## SrPd2BiSb (strontium palladium bismuth antimonide) (space group Fmm2)
ML-r²SCAN+rVV10 results
stiffness coefficient c12: 51 GPa

## Zr6ZnAs2 (zirconium zinc arsenide) (space group P-62m)
ML-r²SCAN results
stiffness coefficient c12: 85 GPa

## intermetallic MgTaCoZn (space group F-43m)
ML-r²SCAN results
stiffness coefficient c12: 106 GPa

## intermetallic PdCo2In (space group R-3m)
ML-r²SCAN results
stiffness coefficient c12: 119 GPa

## Sr2Al2HfO7 (space group P-421m)
ML-r²SCAN results
stiffness coefficient c12: 84 GPa

## intermetallic Y3Zn3CoNb2 (space group P-62m)
ML-r²SCAN results
stiffness coefficient c12: 63 GPa

## Nb3CrBiPtO13 (space group Cmcm)
ML-r²SCAN+U results
stiffness coefficient c12: 57 GPa

## YSc2Se4 (space group P2/m)
ML-r²SCAN results
stiffness coefficient c12: 30 GPa

## intermetallic Y2HfIr3 (space group P63/mmc)
ML-r²SCAN results
stiffness coefficient c12: 108 GPa

## Ti3Ni2Ge4 (titanium nickel germanide) (space group C2/m)
ML-r²SCAN results
stiffness coefficient c12: 121 GPa

## CaNi2(NO4)2 (space group R3m)
ML-r²SCAN+U results
stiffness coefficient c12: 68 GPa

## La3BS6 (space group Cmc21)
ML-r²SCAN+rVV10 and r²SCAN results
stiffness coefficient c12: 43 GPa